At the ML-r2SCAN+U level, Ba₅Ho₈Mn₄O₂₁ (space group I4/m) shows an ab-plane effective electron mass of 5 mₑ.

According to ML-DFT-r2SCAN, Mn₂Ir₉Zn (space group P4/mmm) has a R at λ = 550 nm of 70 %.

According to ML-r2SCAN+U, Ba₂FeTaO₆ (space group Fm3̄m) has an inverse volume compressibility of 168 GPa.

According to ML-DFT-r2SCAN, La4Fe2Ge6N3 (space group C222) has a largest intraband plasma frequency of 1.9 eV.

At the ML-DFT-r2SCAN level, a (110)-oriented surface of IrC (space group Fm3̄m) shows a mean of the two principal surface stresses (tension positive) of 2.3 N/m.

At the ML-DFT-r2SCAN level, Mg₂SnHfN₄ (space group Pmn2₁) (evaluated at temperature T = 300 K) shows an upper cut-off frequency enclosing 90% of the integrated spectral thermal conductivity κ(ω) of 160 cm⁻¹.

According to ML-r2SCAN+rVV10, PtCu₂Ge (space group Cmcm) has a net magnetization of 0.00 μB per atom.

According to ML-DFT-r2SCAN, Ca₂YNi₉ (space group R3̄m) has a current spin polarisation P of 8 %.